Estimates for ideal, clean interfaces

ML-r2SCAN+rVV10 predicts that Hf<sub>3</sub>Ge<sub>2</sub> (111) on CuAu (110) has an ideal work of separation (W<sub>sep</sub>) of 3.36 J m-2.
ML-r2SCAN+rVV10 predicts that ZrMo<sub>2</sub> (110) on Sn<sub>2</sub>S<sub>3</sub> (101) (remark: this method failed a lab check: work of separation) has an ideal work of separation (W<sub>sep</sub>) of 3.11 J m-2.